Surrogate-model predictions

θ-Al2O3, In_Al-Sc_Al complex by ML-estimated HSE06 → binding energy with pair and constituents neutral 0.01 eV
Ge, complex formed by a Si substitutional and the vanadium interstitial by estimated HSE06 (remark: shallow levels aren't counted) → transition level above valence band (+1/0) 0.64 eV
alpha-quartz SiO2, nearest-neighbour pair of an interstitial Cu atom and Ge occupying one Si site by ML-estimated HSE06 → fixed-charge binding energy for Ge_Si(0) + Cu_i(-1) → Ge_Si–Cu_i(-1) 1.75 eV
monoclinic HfO2 (P21/c), nearest-neighbor pair of a vacancy on the Hf site and a Cd_Hf substitution by ML-estimated HSE06 (remark: shallow levels aren't counted) → transition level above valence band (-1/-2) 1.55 eV
4H-SiC (P63mc), Sc substituting for Si paired with a Na atom at an interstitial site by ML-estimated HSE06 → association energy for Sc_Si(0) + Na_i(+1) → Sc_Si–Na_i(+1) 0.46 eV
hexagonal La2O3 (P-3m1), complex of a Be_La substitution and Hf substituting for La by ML-predicted HSE06 → energy lowering upon pairing, Be_La(-1) + Hf_La(+1) → Be_La–Hf_La(0) 0.5 eV
Hf0.5Zr0.5O2 in hafnia's polar orthorhombic form, with Hf and Zr in alternate (001) planes, interstitial C next to interstitial Cr by surrogate HSE06 → energy lowering upon pairing, C_i(0) + Cr_i(+1) → C_i–Cr_i(+1) 1.13 eV
cuprite Cu2O, boron on the copper site next to indium on the copper site by ML-estimated HSE06 → energy gain upon B_Cu(0) + In_Cu(0) → B_Cu–In_Cu(0) 0.28 eV
BeO (P63mc), migration of interstitial I, wurtzite, charge +1 by ML-predicted r2SCAN → migration barrier 1.22 eV
ZnO (P63mc), interstitial In diffusion, wurtzite, charge +3 by ML-predicted r2SCAN → migration barrier 1.13 eV
fluorite CaF2, interstitial Mo with charge +3 by ML-r2SCAN → long-range migration barrier 2.2 eV
β-Si3N4 (P63/m), nearest-neighbor pair of a C_i interstitial and substitutional Ti on the Si sublattice by ML-estimated HSE06 (remark: shallow levels aren't counted) → ε(+1/0) referenced to the valence band edge 1.94 eV
fcc Al, vacancy-mediated As_Al (V_Al partner) by ML-estimated r2SCAN → migration energy 0.87 eV
zircon-type ZrSiO4, nearest-neighbor pair of Y in place of one Si atom and F in place of one O atom by ML-predicted HSE06 (remark: shallow levels aren't counted) → energy of the 0/-2 transition below the conduction band bottom 0.67 eV
MgO, vacancy-mediated Lu_Mg (V_Mg partner), q = -1, rock-salt by ML-estimated r2SCAN → energy barrier for diffusion (excluding formation) 3 eV
zinc-blende GaAs, lithium replacing a gallium atom next to silicon in place of one gallium atom by ML-estimated HSE06 → binding energy at E_F = the valence band's top 0.34 eV
silicon, complex of Al in place of one Si atom and Pd in place of one Si atom by ML-estimated HSE06 (remark: shallow levels aren't counted) → 0/-1 level below the conduction band minimum 0.45 eV
GeO2, C on interstitial sites carrying total charge +4, α-quartz by ML-estimated r2SCAN → migration enthalpy 1.4 eV
zinc-blende AlAs, Sc replacing an Al atom paired with a C_i interstitial by ML-HSE06 → energy gain upon Sc_Al(0) + C_i(+1) → Sc_Al–C_i(+1) 0.38 eV
zinc-blende SiGe, substitutional Se on the Si sublattice paired with a Co atom at an interstitial site, an ordered alloy by ML-predicted HSE06 → fixed-charge binding energy (q = +2) -0.18 eV
bixbyite In2O3, C on interstitial sites, q = +4 by estimated r2SCAN → rate-limiting migration barrier 1.66 eV
anatase TiO2, Si(i)(+2) by ML-r2SCAN → diffusion barrier 1.26 eV
wurtzite GaN, yttrium substituting for gallium next to a vacancy on the gallium site by ML-predicted HSE06 (remark: shallow levels aren't counted) → (0/-1) level measured from the valence band maximum 1.46 eV
SnO2, Zr_i, q = +2, rutile by ML-r2SCAN → activation energy for migration 1.45 eV
bulk 2H-WS2, Mg on W's site next to O on S's site by ML-predicted HSE06 → binding energy with pair and constituents neutral 0.88 eV
cubic BN, nearest-neighbor pair of a P atom occupying a B site and O at a N site by estimated HSE06 → binding energy at E_F = mid-gap -0.81 eV
zinc-blende GaP, Hf on Ga's site next to Sn on Ga's site by ML-estimated HSE06 → complex binding energy, Hf_Ga(+1) + Sn_Ga(+1) + 2 e⁻ → Hf_Ga–Sn_Ga(0) -0.23 eV
rhombohedral LaAlO3 (R-3c), Sr_La-Cl_i complex by ML-HSE06 → pair binding energy for a Fermi level at the valence band's top 0.61 eV
zinc-blende ZnSe, Se_Zn-Ta_Zn pair by estimated HSE06 (remark: shallow levels aren't counted) → (+2/+1) level measured from the valence band maximum 0.06 eV
wurtzite AlN, antimony in place of one aluminum atom paired with antimony substituting for aluminum by ML-HSE06 → binding energy (positive if they attract) (Sb_Al(0) + Sb_Al(0) → Sb_Al–Sb_Al(0)) 0.65 eV
CuAu-I ordered InGaAs2, complex of Sb on the In site and a Si atom occupying an In site, an ordered alloy by ML-HSE06 → binding energy (positive if they attract) (Sb_In(+2) + Si_In(+1) + 2 e⁻ → Sb_In–Si_In(+1)) -0.41 eV
zinc-blende ZnTe, Pd interstitial [+1] by ML-predicted r2SCAN → energy barrier for diffusion (excluding formation) 0.28 eV